Q: What does ML-r2SCAN+rVV10 give for CsAgVS₃ (space group C2/m)?
A: The splitting between the lowest and second-lowest conduction bands is 0.18 eV.

Task: estimate the ML-r²SCAN result for Ca₂HfOS₃ (space group Immm).
Answer: splitting between the lowest and second-lowest conduction bands 0.78 eV

Task: estimate the ML-r²SCAN result for Tl3(CO3)F (space group R-3c).
Answer: splitting between the lowest and second-lowest conduction bands 0.15 eV

Task: estimate the ML-r²SCAN result for KYV₄O₁₂ (space group C2/c).
Answer: splitting between the lowest and second-lowest conduction bands 0.00 eV

Task: estimate the ML-r²SCAN result for Ba₃V₄HgTe₁₃O (space group P1).
Answer: splitting between the lowest and second-lowest conduction bands 0.08 eV

Q: What does ML-r²SCAN give for Hf₂Ir₂BiTl (space group P1)?
A: The splitting between the lowest and second-lowest conduction bands is 0.48 eV.

Q: What does ML-r2SCAN+rVV10 give for Fr₃BrCl₂ (space group P-3m1)?
A: The splitting between the lowest and second-lowest conduction bands is 1.50 eV.

Q: What does ML-r2SCAN+rVV10 give for Ge10H8N8Pt (space group C2/c)?
A: The splitting between the lowest and second-lowest conduction bands is 0.15 eV.

Task: estimate the ML-r2SCAN+rVV10 result for K₄GeSiSe₆ (space group P1).
Answer: splitting between the lowest and second-lowest conduction bands 0.71 eV

Q: What does ML-r2SCAN+rVV10 give for Na₇Sr₁₄As₇SeO₈ (space group P2₁/m)?
A: The splitting between the lowest and second-lowest conduction bands is 0.06 eV.

Q: What does ML-r²SCAN give for YS2 (space group Pnma)?
A: The splitting between the lowest and second-lowest conduction bands is 0.44 eV.

Q: What does ML-r2SCAN+rVV10 give for Ca₄P₂S (space group I-42d)?
A: The splitting between the lowest and second-lowest conduction bands is 0.01 eV.

Task: estimate the ML-r²SCAN result for NaScF₄ (space group I4₁/a).
Answer: splitting between the lowest and second-lowest conduction bands 0.01 eV

Task: estimate the ML-r2SCAN+rVV10 result for C₂H₈Ga₂F₆LiNO (space group Cmcm).
Answer: splitting between the lowest and second-lowest conduction bands 1.09 eV

Task: estimate the ML-r2SCAN+rVV10 result for CsTlTeO4 (space group I-4).
Answer: splitting between the lowest and second-lowest conduction bands 1.11 eV

Q: What does ML-r²SCAN give for ZnHfTa₂O₈ (space group C2/c)?
A: The splitting between the lowest and second-lowest conduction bands is 0.05 eV.